Machine-learning estimates for possibly hypothetical materials:

Calculations on a F atom occupying an O lattice site in Hf7ZrO16 (space group P1) (under the most favorable growth conditions for the defect) with ML-r2SCAN with HSE06 band edges (remark: further charges may be stable) yield a midgap formation energy of -1.31 eV.
Calculations on MoIr on AlP(110) with ML-DFT (r2SCAN) yield an interfacial energy γ of 1.17 J/m².